# ML estimates for known or invented materials (not calculations)

Calculations on the (110) surface of FeCu3Ru2 (P4/mmm) with ML-RPBE yield a ΔE<sub>ads</sub>(OH) at the RPBE level of -0.16 eV.
With ML-hybrid DFT (HSE06), we obtain for Ag<sub>2</sub>H<sub>2</sub>PdF<sub>6</sub> (#74) a high-frequency dielectric constant ε<sub>∞</sub> of 2.93.
With ML-DFT (r2SCAN), we obtain for a HoPtGa(11-21) slab (#189) an energy of hydrogen adsorption with the regularized-restored SCAN (r²SCAN) functional of -0.57 eV.
With ML-r2SCAN+rVV10 with HSE06 band edges, we obtain for δ-NbN(100)/trigonal GeO<sub>2</sub>(01-11), lattice match 2 (remark: this method failed a lab check) a Schottky barrier height for electrons of 0.92 eV.
Calculations on Ta<sub>5</sub>In<sub>3</sub> (#166) with ML-DFT (r2SCAN) yield a shear modulus G of 52 GPa.
Calculations on the (100) surface of Sr2LaSb3O11 (Immm) (from the bulk band edges) with ML-DFT (r2SCAN) yield an ionization potential of 6.19 eV.
Calculations on S on O's site in BaTe2O6 (Cmcm) with ML-r2SCAN with HSE06 band edges (remark: further charges may be stable) yield a (+1/0) donor level above the valence band of 1.50 eV.
With ML-hybrid DFT (HSE06), we obtain for Li2FeAlTe4 (I-42m) an estimated E<sub>gap</sub> of 1.50 eV.
Calculations on a CH<sub>5</sub>N<sub>3</sub>(010) slab (#19) (from the bulk band edges) with ML-DFT (r2SCAN) yield an ionization potential of 5.78 eV.
Calculations on a Zr<sub>7</sub>MoSi<sub>16</sub>(311) slab (#16) with ML-RPBE yield a N adsorption energy (RPBE) of -0.98 eV.
Calculations on amorphous Si<sub>0.93</sub>Y<sub>0.07</sub>O<sub>0.36</sub>N<sub>1.07</sub> with ML-r2SCAN with HSE06's shift (remark: a learned potential made the glass; this method failed a lab check) yield an estimated optical band gap (Tauc) of 4.58 eV.
With ML-r2SCAN+U, we obtain for a Ca<sub>4</sub>V<sub>2</sub>O<sub>9</sub>(110) slab (#14) an ionization potential of 5.87 eV.